Learned estimates of DFT results (not calculations).

We ran ML-r2SCAN on Ba3Ge2Bi (Ama2) and found that its modulus of elasticity in shear is 16 GPa.

We ran ML-r2SCAN+rVV10 on amorphous Al74Ni13Mg13 oxide (remark: a learned potential made the glass) and found that its density ρ is 3.3 g/cm^3.

We ran ML-r2SCAN+rVV10 on CsBaIr (C2/m, No. 12) and found that its formation energy from the elements is 0.0 eV atom⁻¹.

When melt-quenched amorphous Si0.8Al0.2O0.95N0.633 is calculated with ML-r2SCAN+rVV10 (remark: a learned potential made the glass), the elastic modulus is 150 GPa.

When Ca3ScAlSiSe8 (110) (Pc, No. 7) is calculated with ML-r2SCAN, the surface formation energy is 0.5 J/m^2.

We ran ML-r2SCAN on K3Zr5Sc7Ta4S16 (Cm) and found that its bulk elastic modulus is 94 GPa.

When melt-quenched amorphous 42.9Al2O3·34.3TiO2·22.9SiO2 is calculated with ML-r2SCAN+rVV10 (remark: a learned potential made the glass), the density ρ is 3.2 g/cm^3.

When the Ar(100) (Fm-3m)/LaRhO3(100) (Pnma) heterojunction is calculated with ML-r2SCAN+rVV10 with HSE06 band edges, the hole barrier from Ar into LaRhO3 is -5.9 eV.

When Bi2O2Se(112) (I4/mmm) on NaScO2(10-14) (R-3m) is calculated with ML-r2SCAN+rVV10 (remark: this method failed a lab check), the work of separation is 0.7 J/m^2.

When F_Se in indium(II) selenide (C2/m, No. 12) is calculated with ML-HSE06 (remark: further charges may be stable), the (+/0) level relative to the valence band maximum is 1.4 eV.

When Cr3Ir (Pmmm) is calculated with ML-HSE06, the estimated bandgap is 0.0 eV.

We ran ML-r2SCAN on Pd7Ir6Cu19 (P4/mmm, No. 123) and found that its modulus of elasticity in shear is 64 GPa.

We ran ML-r2SCAN on a dilute Pd solute in zirconium (P63/mmc, No. 194) and found that its heat of solution with respect to the pure elemental solute is -0.5 eV.

We ran ML-r2SCAN on Ba2CeTiO6 (Fm-3m, No. 225) (at a temperature of 300 K) and found that its lattice thermal conductivity κ_pure of isotopically pure material is 4 W/m·K.

We ran ML-r2SCAN on MnRh4Zn3 (Pmmm, No. 47) and found that its modulus of elasticity in shear is 82 GPa.

When MoSSe monolayer (Se side down) in contact with NbN(100) is calculated with ML-r2SCAN+rVV10 with HSE06 band edges (remark: this method failed a lab check), the n-type Schottky barrier is 0.4 eV.

When SrSe4Cl6 (Pm) is calculated with ML-r2SCAN+rVV10, the effective mass of a hole (m*h) is 2.9 m_0.

We ran ML-HSE06+SOC on the InxGa1−xSb (x = 0.625)/AlxGa1−xSb (x = 0.5) heterojunction on InAs(001) (remark: this method failed a lab check) and found that its electron barrier from In0.625Ga0.375Sb into Al0.5Ga0.5Sb is 0.5 eV.

When SrCdTiSe4 (P4/nbm) is calculated with ML-r2SCAN+rVV10 (remark: without LO-TO splitting), the top zone-centre optical mode is 361 cm⁻¹.

We ran ML-r2SCAN+rVV10 on monolayer GaSe on CuZn(110) and found that its unrelaxed W_sep is 0.3 J/m^2.

When crystalline Hf on amorphous SiO2 is calculated with ML-r2SCAN (remark: a learned potential made the glass), the rigid work of separation is 3.3 J/m^2.

When the Mg2Tl2Te5 homobilayer is calculated with ML-r2SCAN+rVV10 (remark: this method failed a lab check), the work of separation is 0.29 J/m^2.

We ran ML-HSE06 on Zr_Dy in NaDySe2 (R-3m, No. 166) (remark: further charges may be stable; 4f levels left out) and found that its (+/0) level relative to the valence band maximum is 2.0 eV.

We ran ML-DD-RSH-CAM on V_O in ReSi23O48 (P1, No. 1) (remark: further charges may be stable) and found that its (+/0) level relative to the valence band maximum is 2.7 eV.